copper silver germanide Cu5AgGe2 (I4/mmm, no. 139)
functional: ML-r2SCAN
interband ε2 (1.5 eV): 15.6